Learned estimates of DFT results for known or invented materials (not simulated directly).

[ML-r2SCAN+rVV10 with HSE06 band edges] Bi2Te3 (space group C2/m), Sn on Bi's site, in the growth that favours it most (remark: further charges may be stable): formation energy with Fermi level at valence band top (charge +1) = 0.2 eV
[ML-r2SCAN+rVV10 with HSE06 band edges] AlZn2CuTe4 (space group I-42m, no. 121), copper-site magnesium, growth conditions giving the lowest defect formation energy (remark: further charges may be stable): formation energy with Fermi level at valence band top (charge +1) = -0.3 eV
[ML-r2SCAN+rVV10 with HSE06 band edges] Na2Te (space group Fm-3m), I on Te's site, in the growth that favours it most (remark: further charges may be stable): formation energy with Fermi level at valence band top (charge +1) = -2.0 eV
[ML-r2SCAN+rVV10 with HSE06 band edges] Al2Ag2Te3Se (space group C2, no. 5), tellurium-site fluorine, growth conditions giving the lowest defect formation energy (remark: further charges may be stable): formation energy with Fermi level at valence band top (charge +1) = 1.3 eV
[ML-r2SCAN with HSE06 band edges] barium yttrium oxide (space group Fd-3m, no. 227), barium vacancy, growth conditions giving the lowest defect formation energy (remark: further charges may be stable): formation energy with Fermi level at valence band top (charge +1) = 3.8 eV
[ML-r2SCAN+rVV10 with HSE06 band edges] Mg2BrCl3 (space group R-3m, no. 166), magnesium-site promethium, growth conditions giving the lowest defect formation energy (remark: further charges may be stable): formation energy with Fermi level at valence band top (charge +1) = -3.4 eV
[ML-r2SCAN+rVV10 with HSE06 band edges] yttrium(III) selenide (space group C2/m, no. 12), yttrium-site zirconium, growth conditions giving the lowest defect formation energy (remark: further charges may be stable): formation energy with Fermi level at valence band top (charge +1) = -1.3 eV
[ML-r2SCAN with HSE06 band edges] Ag4P2S7 (space group C2/c, no. 15), silver-site strontium, growth conditions giving the lowest defect formation energy (remark: further charges may be stable): formation energy with Fermi level at valence band top (charge +1) = 0.1 eV
[ML-r2SCAN with HSE06 band edges] Cu2CdSnSe3S (space group Cm), Br on S's site, in the growth that favours it most (remark: further charges may be stable): formation energy with Fermi level at valence band top (charge +1) = 0.2 eV
[ML-r2SCAN with HSE06 band edges] TlKO2 (space group R-3m, no. 166), potassium-site strontium, growth conditions giving the lowest defect formation energy (remark: further charges may be stable): formation energy with Fermi level at valence band top (charge +1) = -1.6 eV
[ML-r2SCAN+rVV10 with HSE06 band edges] Ca3AsCl3 (space group Pm-3m, no. 221), arsenic-site oxygen, growth conditions giving the lowest defect formation energy (remark: further charges may be stable): formation energy with Fermi level at valence band top (charge +1) = -0.3 eV
[ML-r2SCAN with HSE06 band edges] Hf7ZrTi7Si7O44 (space group C2/c), Mo on Ti's site, in the growth that favours it most (remark: further charges may be stable): formation energy with Fermi level at valence band top (charge +1) = -2.8 eV
[ML-r2SCAN with HSE06 band edges] magnesium germanide (space group Fm-3m, no. 225), hydrogen interstitial, growth conditions giving the lowest defect formation energy (remark: further charges may be stable): formation energy with Fermi level at valence band top (charge +1) = 1.4 eV
[ML-r2SCAN with HSE06 band edges] BaAsF7 (space group P-1, no. 2), barium-site samarium, growth conditions giving the lowest defect formation energy (remark: further charges may be stable): formation energy with Fermi level at valence band top (charge +1) = -2.2 eV
[ML-r2SCAN with HSE06 band edges] SrMgAsF (space group P4/nmm), Al on As's site, in the growth that favours it most (remark: further charges may be stable): formation energy with Fermi level at valence band top (charge +1) = 1.4 eV
[ML-r2SCAN with HSE06 band edges] NaW2O5(AsO4) (space group P212121), Se on As's site, in the growth that favours it most (remark: further charges may be stable): formation energy with Fermi level at valence band top (charge +1) = -1.9 eV
[ML-r2SCAN with HSE06 band edges] Ga2ZnSiAs4 (space group I-42m, no. 121), hydrogen interstitial, growth conditions giving the lowest defect formation energy (remark: further charges may be stable): formation energy with Fermi level at valence band top (charge +1) = 1.2 eV
[ML-r2SCAN+rVV10 with HSE06 band edges] copper tantalum telluride (space group P-43m, no. 215), tellurium-site iodine, growth conditions giving the lowest defect formation energy (remark: further charges may be stable): formation energy with Fermi level at valence band top (charge +1) = 0.6 eV
[ML-r2SCAN+rVV10 with HSE06 band edges] EuLi2SiSe4 (space group I-42m, no. 121), selenium vacancy, growth conditions giving the lowest defect formation energy (remark: further charges may be stable): formation energy with Fermi level at valence band top (charge +1) = 1.3 eV
[ML-r2SCAN+rVV10 with HSE06 band edges] ScBiS3 (space group P21/m, no. 11), scandium-site gallium, growth conditions giving the lowest defect formation energy (remark: further charges may be stable): formation energy with Fermi level at valence band top (charge +1) = 0.6 eV
[ML-r2SCAN+rVV10 with HSE06 band edges] SnMg2SiAs4 (space group I-4, no. 82), silicon-site phosphorus, growth conditions giving the lowest defect formation energy (remark: further charges may be stable): formation energy with Fermi level at valence band top (charge +1) = 0.2 eV
[ML-r2SCAN with HSE06 band edges] barium oxide (space group Fm-3m, no. 225), oxygen-site fluorine, growth conditions giving the lowest defect formation energy (remark: further charges may be stable): formation energy with Fermi level at valence band top (charge +1) = -3.0 eV
[ML-r2SCAN+rVV10 with HSE06 band edges] Al2CdTe4 (space group I-4, no. 82), aluminum-site magnesium, growth conditions giving the lowest defect formation energy (remark: further charges may be stable): formation energy with Fermi level at valence band top (charge +1) = 1.3 eV
[ML-r2SCAN with HSE06 band edges] YCuO2 (space group R-3m, no. 166), oxygen interstitial, growth conditions giving the lowest defect formation energy (remark: further charges may be stable): formation energy with Fermi level at valence band top (charge +1) = 0.4 eV
[ML-r2SCAN with HSE06 band edges] barium aluminate (space group P21, no. 4), aluminum-site silicon, growth conditions giving the lowest defect formation energy (remark: further charges may be stable): formation energy with Fermi level at valence band top (charge +1) = -3.9 eV
[ML-r2SCAN with HSE06 band edges] BAl2N3 (space group Cc, no. 9), aluminum interstitial, growth conditions giving the lowest defect formation energy (remark: further charges may be stable): formation energy with Fermi level at valence band top (charge +1) = 3.6 eV
[ML-r2SCAN+rVV10 with HSE06 band edges] AuLaBaSeS2 (space group Cmcm, no. 63), selenium-site fluorine, growth conditions giving the lowest defect formation energy (remark: further charges may be stable): formation energy with Fermi level at valence band top (charge +1) = 0.8 eV
[ML-r2SCAN+rVV10 with HSE06 band edges] Zn2TeSe (space group Cm, no. 8), selenium vacancy, growth conditions giving the lowest defect formation energy (remark: further charges may be stable): formation energy with Fermi level at valence band top (charge +1) = 1.8 eV
[ML-r2SCAN+rVV10 with HSE06 band edges] CdZnSe2 (space group I-42d), Eu on Cd's site, in the growth that favours it most (remark: further charges may be stable): formation energy with Fermi level at valence band top (charge +1) = 0.7 eV
[ML-r2SCAN with HSE06 band edges] SrSiN2 (space group P21/c, no. 14), strontium-site lithium, growth conditions giving the lowest defect formation energy (remark: further charges may be stable): formation energy with Fermi level at valence band top (charge +1) = 2.9 eV
[ML-r2SCAN with HSE06 band edges] strontium stannate (space group Pnma, no. 62), oxygen-site fluorine, growth conditions giving the lowest defect formation energy (remark: further charges may be stable): formation energy with Fermi level at valence band top (charge +1) = -2.2 eV